# ML estimates for real and hypothetical materials (not first-principles results)

ML-r²SCAN+rVV10 gives HZnVF$_7$ (10$\bar{1}$) (space group #14) a surface energy per unit area of 0.41 J/m².
ML-r2SCAN predicts that La$_2$Bi$_4$AuSe$_6$ (100) (space group #63) has a surface energy per unit area of 0.34 J/m².
ML-r²SCAN+rVV10 predicts that DyAgSe$_2$ (102) (space group #113) has a surface energy per unit area of 0.68 J/m².
ML-r2SCAN predicts that Ti$_2$CoNi$_2$Ge$_2$ (0001) (space group #160) has a surface energy per unit area of 1.82 J/m².
ML-r²SCAN+rVV10 gives La$_5$IrAu$_2$ (110) (space group #55) a surface energy per unit area of 0.95 J/m².
ML-r²SCAN+rVV10 gives PoTeSe (010) (space group #8) a surface energy per unit area of 0.42 J/m².
ML-r²SCAN+rVV10 predicts that sodium yttrium sulfide (20$\bar{2}$5) (space group #166) has a surface energy per unit area of 0.71 J/m².
ML-r2SCAN predicts that the (011) surface of CaB2C6 (space group Amm2) has a surface energy per unit area of 1.59 J/m².
ML-r2SCAN gives CoTi$_7$(CO$_3$)$_{16}$ (110) (space group #2) a surface energy per unit area of 0.52 J/m².
ML-r2SCAN predicts that LiInGe$_2$N$_4$ (010) (space group #31) has a surface energy per unit area of 1.33 J/m².
ML-r²SCAN+rVV10 predicts that the (110) surface of CaCd3S4 (space group P-43m) has a surface energy per unit area of 0.59 J/m².
ML-r2SCAN gives ScNb$_3$C$_3$ ($\bar{1}$11) (space group #1) a surface energy per unit area of 2.07 J/m².
ML-r²SCAN+rVV10 gives GeAs$_2$Te$_2$Se$_2$ (01$\bar{1}$8) (space group #166) a surface energy per unit area of 0.32 J/m².
ML-r²SCAN+rVV10 predicts that CuCd$_2$InSe$_4$ (101) (space group #121) has a surface energy per unit area of 0.56 J/m².
ML-r2SCAN gives YCuAl$_3$ (103) (space group #107) a surface energy per unit area of 1.42 J/m².
ML-r2SCAN gives the (201) surface of MgPd5Au2 (space group Pbam) a surface energy per unit area of 1.33 J/m².
ML-r2SCAN gives Cr$_2$TeAs$_2$S$_3$O$_2$ (110) (space group #31) a surface energy per unit area of 0.36 J/m².
ML-r2SCAN gives Nb$_2$GeBa (11$\bar{2}$0) (space group #194) a surface energy per unit area of 0.88 J/m².
ML-r2SCAN gives the (11-20) surface of Ba3Ag3Au2 (space group P-62m) a surface energy per unit area of 0.56 J/m².
ML-r2SCAN gives Mg$_2$Co$_3$ZnGe$_4$ (102) (space group #115) a surface energy per unit area of 1.11 J/m².
ML-r²SCAN+rVV10 gives V$_4$N (0001) (space group #149) a surface energy per unit area of 2.95 J/m².
ML-r2SCAN predicts that ZrFe$_2$Ga$_2$ (001) (space group #139) has a surface energy per unit area of 1.79 J/m².
ML-r2SCAN predicts that Zr$_2$V$_3$Rh (10$\bar{1}$0) (space group #194) has a surface energy per unit area of 2.28 J/m².
ML-r²SCAN+rVV10 gives the (001) surface of Ag2ZnSiTeSe3 (space group Cm) a surface energy per unit area of 0.46 J/m².